Surrogate-model predictions

We ran ML-estimated r2SCAN meta-GGA on interstitial Cr (Cr_{i}) diffusion in YF3 [No. 62] (orthorhombic, triply positive) and found that its migration barrier is 1.88 eV.
When a complex of interstitial H and substitutional Sr on the Zn site in zincblende ZnS [No. 216] is calculated with estimated HSE06 hybrid DFT, the binding energy of the complex for neutral pair from neutral constituents (isolated defects minus complex) is 0.19 eV.
We ran surrogate HSE06 hybrid DFT on a complex of the N self-interstitial and interstitial Be in wurtzite GaN (remark: shallow levels aren't counted) and found that its (+2/+1) level relative to the valence band maximum is 0.95 eV.
When a complex of interstitial Cu and substitutional C on the Hf site in ordered Hf0.5Zr0.5O2 [No. 7] (ordered alloy structure) is calculated with ML-HSE06 hybrid DFT (remark: shallow levels aren't counted), the (+3/+2) level relative to the valence band maximum is 0.72 eV.
When a complex of interstitial Cl and substitutional K on the In site in ZB InP is calculated with ML-predicted HSE06 hybrid DFT, the binding energy of the complex for (K_{In}–Cl_{i})⁺¹ from K_{In}⁰ + Cl_{i}⁺¹ (isolated defects minus complex) is 0.85 eV.
When a complex of interstitial H and a vacancy on the Si sublattice in alpha-quartz SiO2 [No. 154] is calculated with ML-HSE06 hybrid DFT, the binding energy of the complex for Fermi energy at the conduction band edge (isolated defects minus complex) is -0.06 eV.
We ran surrogate HSE06 hybrid DFT on O on C's site next to Zr on Si's site in 3C-SiC [F-43m] (remark: shallow levels aren't counted) and found that its (+1/0) level's depth below the conduction band minimum is 0.27 eV.
When a complex of Ca on a lattice site and Al on a lattice site in cubic diamond (C) is calculated with surrogate HSE06 hybrid DFT, the binding energy of the complex for neutral pair from neutral constituents (isolated defects minus complex) is 4.6 eV.
We ran ML-estimated r2SCAN meta-GGA on diffusion of the Ga_{Si}-V_{Si} complex in Si [No. 227] (diamond-cubic, singly positive) and found that its migration barrier is 1.47 eV.
When Ni migration by the interstitial mechanism in Al2O3 [C2/m] (θ-phase, charge +1) is calculated with ML-predicted HSE06 hybrid DFT, the migration barrier is 0.16 eV.
We ran surrogate HSE06 hybrid DFT on a complex of the O self-interstitial and substitutional In on the Hf site in monoclinic HfO2 [No. 14] and found that its binding energy of the complex for (In_{Hf}–O_{i})⁺² from In_{Hf}⁰ + O_{i}⁺² (isolated defects minus complex) is 0.7 eV.
We ran ML-estimated HSE06 hybrid DFT on Sn on Ge's site next to interstitial F in diamond-cubic Ge [Fd-3m] and found that its binding energy of the complex for neutral pair from neutral constituents (isolated defects minus complex) is -0.01 eV.
When Ag on Zn's site next to P on O's site in wurtzite ZnO [P63mc] is calculated with ML-estimated HSE06 hybrid DFT (remark: shallow levels aren't counted), the (+4/+2) level relative to the valence band maximum is 0.7 eV.
We ran ML-HSE06 hybrid DFT on a complex of substitutional Zn on the Al site and substitutional Y on the La site in rhombohedral LaAlO3 (remark: shallow levels aren't counted) and found that its (+1/0) level's depth below the conduction band minimum is 4.86 eV.
We ran ML-HSE06 hybrid DFT on a complex of the Zr self-interstitial and substitutional Si on the Zr site in monoclinic ZrO2 [No. 14] and found that its binding energy of the complex for (Si_{Zr}–Zr_{i})⁰ from Si_{Zr}⁰ + Zr_{i}⁰ (isolated defects minus complex) is 2.24 eV.
When a complex of a vacancy on the Ga sublattice and substitutional Sn on the Ga site in zincblende GaP [No. 216] is calculated with ML-estimated HSE06 hybrid DFT (remark: shallow levels aren't counted), the (-1/-2) level relative to the valence band maximum is 0.84 eV.